# Surrogate-model predictions for materials that may not exist (not calculations)

ML-r2SCAN+D3 run on a-As26Ge16Ga14S38Se6 (remark: a learned potential made the glass) finished: formation energy = -0.26 eV/atom
ML-r²SCAN run on amorphous 64TiO2–36SiO2 (mol%) (remark: a learned potential made the glass) finished: formation energy = -2.92 eV/atom
ML-r²SCAN run on amorphous 79.1SiO2–16.3La2O3–4.7TiO2 (mol%) (remark: a learned potential made the glass) finished: formation energy = -3.16 eV/atom
ML-r2SCAN+D3 run on a-Si20Ge26S54 (remark: a learned potential made the glass) finished: formation energy = -0.36 eV/atom
ML-r2SCAN+D3 run on amorphous Ge13Ga9Si6Se72 (remark: a learned potential made the glass) finished: formation energy = -0.25 eV/atom
ML-r²SCAN run on a-Al0.48Ga0.46Ti0.06O1.353N0.118 (remark: a learned potential made the glass) finished: formation energy = -2.58 eV/atom
ML-r2SCAN+D3 run on a-As16Sb26Ga11Se47 (remark: a learned potential made the glass) finished: formation energy = -0.21 eV/atom
ML-r²SCAN run on amorphous 66.7Al2O3–33.3SiO2 (mol%) (remark: a learned potential made the glass) finished: formation energy = -3.07 eV/atom
ML-r2SCAN+D3 run on amorphous Si18Ga7Se75 (remark: a learned potential made the glass) finished: formation energy = -0.28 eV/atom
ML-r2SCAN+D3 run on a-Ge19Si8Te73 (remark: a learned potential made the glass) finished: formation energy = 0.06 eV/atom
ML-r2SCAN+D3 run on a-As25Si12Te55Se8 (remark: a learned potential made the glass) finished: formation energy = 0.05 eV/atom
ML-r2SCAN+D3 run on a-As38Si15Ge4Se43 (remark: a learned potential made the glass) finished: formation energy = -0.13 eV/atom
ML-r2SCAN+D3 run on a-Ge26S8Si12Te54 (remark: a learned potential made the glass) finished: formation energy = 0.00 eV/atom
ML-r²SCAN run on a-Si0.62La0.22Al0.11Ta0.05O1.447N0.276 (remark: a learned potential made the glass) finished: formation energy = -2.79 eV/atom
ML-r²SCAN run on a-Si0.78Sr0.22O1.478N0.202 (remark: a learned potential made the glass) finished: formation energy = -2.75 eV/atom
ML-r²SCAN run on a-Si0.55Ta0.32Ti0.13O1.851N0.206 (remark: a learned potential made the glass) finished: formation energy = -2.72 eV/atom
ML-r²SCAN run on amorphous Si57La43 oxide (remark: a learned potential made the glass) finished: formation energy = -3.30 eV/atom
ML-r2SCAN+D3 run on a-Ge26Si9Se65 (remark: a learned potential made the glass) finished: formation energy = -0.24 eV/atom
ML-r2SCAN+D3 run on a-Bi12As14Se74 (remark: a learned potential made the glass) finished: formation energy = -0.04 eV/atom
ML-r²SCAN run on a-Si0.56Al0.44O1.251N0.353 (remark: a learned potential made the glass) finished: formation energy = -2.52 eV/atom
ML-r²SCAN run on a-Si0.4La0.38Ta0.22O0.98N0.627 (remark: a learned potential made the glass) finished: formation energy = -2.48 eV/atom
ML-r²SCAN run on amorphous 46.7MgO–44.6SiO2–5.4Ta2O5–3.3Y2O3 (mol%) (remark: a learned potential made the glass) finished: formation energy = -2.99 eV/atom
ML-r²SCAN run on amorphous La39Al34Se27 oxide (remark: a learned potential made the glass) finished: formation energy = -2.90 eV/atom
ML-r²SCAN run on amorphous Si61La35Mg4 oxide (remark: a learned potential made the glass) finished: formation energy = -3.23 eV/atom